Estimates for ideal, clean interfaces

a perovskite Ti$_3$AlN (100)/cubic CsHgF$_3$ (100) junction was studied in surrogate r2SCAN+rVV10 (remark: this method failed a lab check: work of separation), where its work of separation W$_{sep}$ equals 3.7 J/m^2.

Within surrogate r2SCAN+rVV10, I4/mmm TiH2(101) on P63/mmc Pm(0001) is found to have a work of separation W$_{sep}$ of 2 J/m^2.

the N-terminated ε-Fe2N-structured ditantalum nitride (11$\bar{2}$1)–cerium (111) interface was studied in surrogate r2SCAN+rVV10 (remark: this method has passed no lab check, and failed one on pairs that react), where its work of separation W$_{sep}$ equals 3.1 J/m^2.

Within surrogate r2SCAN+rVV10, a hexagonal boron nitride (0001)/CrVO4-type indium vanadate (010) junction is found to have a work of separation W$_{sep}$ of 0.3 J/m^2.

Within surrogate r2SCAN+rVV10, a tetragonal molybdenum dioxide (101)/orthorhombic cesium peroxide (011) junction (remark: this method failed a lab check: work of separation) is found to have a work of separation W$_{sep}$ of 0.5 J/m^2.

Within surrogate r2SCAN+rVV10, a rhombohedral thallium bismuth telluride (0001)/orthorhombic Ag$_2$BaSnS$_4$ (010) junction is found to have a work of separation W$_{sep}$ of 0.3 J/m^2.

a face-centered cubic rhodium (100)/trigonal Ti$_6$O (0001) junction was studied in surrogate r2SCAN+rVV10, where its work of separation W$_{sep}$ equals 6.6 J/m^2.

Within surrogate r2SCAN+rVV10, a bcc cesium (100)/orthorhombic PtGeSe (010) junction (remark: this method failed a lab check: work of separation) is found to have a work of separation W$_{sep}$ of 1.3 J/m^2.

Within surrogate r2SCAN+rVV10, Pnnm OsAs2(010) on Fm-3m SrO(100) is found to have a work of separation W$_{sep}$ of 0.5 J/m^2.

Within surrogate r2SCAN+rVV10, Pbca HfO2(010) on R-3m B(01-12) is found to have a work of separation W$_{sep}$ of 3.6 J/m^2.

a cubic barium magnesium tungstate (100)/orthorhombic calcium stannate (010) junction was studied in surrogate r2SCAN+rVV10, where its work of separation W$_{sep}$ equals 2.7 J/m^2.

the berlinite-structured aluminum phosphate (10$\bar{1}$2)–yttrium (0001) interface was studied in surrogate r2SCAN+rVV10 (remark: this method failed a lab check: a work of adhesion's change between two substrates), where its work of separation W$_{sep}$ equals 1.9 J/m^2.

Within surrogate r2SCAN+rVV10, a bcc chromium (110)/cubic zinc telluride (111)B junction (remark: this method failed a lab check: work of separation) is found to have a work of separation W$_{sep}$ of 1.7 J/m^2.

a tetragonal dinickel boride (101)/hexagonal thulium (0001) junction was studied in surrogate r2SCAN+rVV10, where its work of separation W$_{sep}$ equals 4.4 J/m^2.

a hexagonal Pt$_2$B (0001)/orthorhombic ruthenium diphosphide (010) junction was studied in surrogate r2SCAN+rVV10 (remark: this method failed a lab check: work of separation), where its work of separation W$_{sep}$ equals 3.3 J/m^2.

Within surrogate r2SCAN+rVV10, the fluorite-structured calcium fluoride (111)–palladium (111) interface (remark: this method failed a lab check: a work of adhesion's change between two substrates) is found to have a work of separation W$_{sep}$ of 0.6 J/m^2.

Within surrogate r2SCAN+rVV10, a titanium disilicide (021) [Cmcm]/hexagonal tantalum diboride (10$\bar{1}$1) junction is found to have a work of separation W$_{sep}$ of 2.4 J/m^2.

Within surrogate r2SCAN+rVV10, a face-centered cubic silver (100)/cubic Laves phase ScNi$_2$ (111) junction is found to have a work of separation W$_{sep}$ of 2.6 J/m^2.

Within surrogate r2SCAN+rVV10, a fcc copper (111)/rhombohedral bismuth selenide (0001) junction (remark: this method failed a lab check: work of separation) is found to have a work of separation W$_{sep}$ of 1 J/m^2.

a tetragonal bismuth oxybromide (001)/normal spinel magnesium indium sulfide (100) junction was studied in surrogate r2SCAN+rVV10, where its work of separation W$_{sep}$ equals 0.2 J/m^2.

P4/nmm NdOCl(001) on P-3m1 La2O3(0001) was studied in surrogate r2SCAN+rVV10, where its work of separation W$_{sep}$ equals 0.4 J/m^2.

Within surrogate r2SCAN+rVV10, a cubic YPd$_3$ (111)/trigonal erbium oxyselenide (0001) junction (remark: this method failed a lab check: work of separation) is found to have a work of separation W$_{sep}$ of 1.5 J/m^2.

C2/m BaBiO3(10-1) on Fm-3m PbF2(110) was studied in surrogate r2SCAN+rVV10, where its work of separation W$_{sep}$ equals 1 J/m^2.

Within surrogate r2SCAN+rVV10, the W-terminated CuAl2-structured ditungsten boride (001)–silver (111) interface (remark: this method has passed no lab check, and failed one on pairs that react) is found to have a work of separation W$_{sep}$ of 3.3 J/m^2.

a D019 trititanium aluminide (10$\bar{1}$0)/hexagonal niobium nitride (10$\bar{1}$0) junction was studied in surrogate r2SCAN+rVV10, where its work of separation W$_{sep}$ equals 3.9 J/m^2.

Within surrogate r2SCAN+rVV10, a hexagonal Hf$_5$Si$_3$ (10$\bar{1}$1)/rhombohedral RbYS$_2$ (10$\bar{1}$4) junction (remark: this method failed a lab check: work of separation) is found to have a work of separation W$_{sep}$ of 1.2 J/m^2.

a cubic LaPd$_3$ (100)/hexagonal molybdenum mononitride (10$\bar{1}$0) junction was studied in surrogate r2SCAN+rVV10, where its work of separation W$_{sep}$ equals 3.1 J/m^2.

the C40-structured vanadium disilicide (0001)–iridium (111) interface was studied in surrogate r2SCAN+rVV10 (remark: this method has passed no lab check, and failed one on pairs that react), where its work of separation W$_{sep}$ equals 5 J/m^2.

Within surrogate r2SCAN+rVV10, a body-centered cubic lithium (110)/cubic hafnium oxide (111) junction (remark: this method failed a lab check: work of separation) is found to have a work of separation W$_{sep}$ of 1.2 J/m^2.

Within surrogate r2SCAN+rVV10, a rhombohedral PtTe (0001)/rhombohedral strontium nitride bromide (0001) junction (remark: this method failed a lab check: work of separation) is found to have a work of separation W$_{sep}$ of 0.3 J/m^2.

Within surrogate r2SCAN+rVV10, P213 PdGa(111) on P63mc InN(10-10) (remark: this method failed a lab check: work of separation) is found to have a work of separation W$_{sep}$ of 2.5 J/m^2.

Within surrogate r2SCAN+rVV10, a L12 VRh$_3$ (100)/tetragonal scandium vanadate (101) junction (remark: this method failed a lab check: work of separation) is found to have a work of separation W$_{sep}$ of 1.7 J/m^2.